These calculated values have been blurred a little, so none is exact

When a pair made of substitutional carbon on the aluminum site and substitutional titanium on the aluminum site in corundum (aluminum oxide) is calculated with approximate HSE06, the association energy (Fermi energy at the valence band edge, energy released on pairing) is -0.04 eV.
When a pair made of a substitutional platinum atom and the hydrogen interstitial in diamond cubic silicon (Fd-3m, #227) is calculated with approximate HSE06, the association energy (Pt_{Si} (q = 0) + H_{i} (q = -1) → (Pt_{Si}-H_{i}) (q = -1), energy released on pairing) is 1.79 eV.
When a pair made of substitutional lithium on the gallium site and substitutional tin on the gallium site in alpha-gallium nitride is calculated with approximate HSE06, the association energy (neutral defects, energy released on pairing) is 3.3 eV.
When a selenium–tungsten divacancy in 2H-tungsten diselenide (P6_3/mmc, #194) is calculated with approximate HSE06, the association energy (Fermi energy at the valence band edge, energy released on pairing) is 2.04 eV.
When Si on Hf's site next to Sr on Hf's site in monoclinic HfO2 (P21/c) is calculated with approximate HSE06 (remark: the host may rearrange around Si_Hf–Sr_Hf(0); the host may rearrange around Sr_Hf(0)), the association energy (neutral defects, energy released on pairing) is 1.71 eV.
When a pair made of substitutional chlorine on the selenium site and a zinc vacancy in cubic zinc selenide is calculated with approximate HSE06, the association energy (neutral defects, energy released on pairing) is 2.19 eV.
We ran approximate HSE06 on Al on Si's site next to P on Si's site in 4H-SiC (P63mc) and found that its association energy (neutral defects, energy released on pairing) is 3.3 eV.
When a pair made of substitutional carbon on the oxygen site and substitutional tin on the indium site in c-indium(III) oxide is calculated with approximate HSE06, the association energy (neutral defects, energy released on pairing) is 0.42 eV.
When a pair made of substitutional tin on the zinc site and the hydrogen interstitial in wurtzite zinc oxide (P6_3mc, #186) is calculated with approximate HSE06 (remark: Sn_Zn–H_i(+3) is lower with its parts further apart), the association energy (Fermi energy at the valence band edge, energy released on pairing) is -1.1 eV.
We ran approximate HSE06 on a pair made of the hydrogen interstitial and a native oxygen interstitial in quartz (silica) (P3_221, #154) and found that its association energy (neutral defects, energy released on pairing) is 3.12 eV.
When a pair made of substitutional boron on the silicon site and substitutional fluorine on the oxygen site in hafnium silicate (HfSiO4) (I4_1/amd, #141) is calculated with approximate HSE06, the association energy (B_{Si} (q = -1) + F_{O} (q = +1) → (B_{Si}-F_{O}) (q = 0), energy released on pairing) is 1.7 eV.
We ran approximate HSE06 on a pair made of substitutional calcium on the aluminum site and an aluminum vacancy in wurtzite aluminum nitride (P6_3mc, #186) (remark: Ca_Al–v_Al can rearrange into a lower defect; v_Al can rearrange into a lower defect) and found that its association energy (Ca_{Al} (q = -1) + V_{Al} (q = -1) → (Ca_{Al}-V_{Al}) (q = -2), energy released on pairing) is -0.27 eV.